| Formula | Method | Areal energy density of the interface [J m⁻²] |
|---|---|---|
| ScAg4 on a N-terminated diamond(001) substrate | ML-r²SCAN | 2.32 |
| Ti2Pd on a CdZnTe2(110) substrate | ML-r²SCAN | 0.57 |
| LuB2 on an InGaAs2(001) substrate | ML-r²SCAN | 0.68 |
| HfRh3 on a Ge(001) substrate | ML-r²SCAN | 0.22 |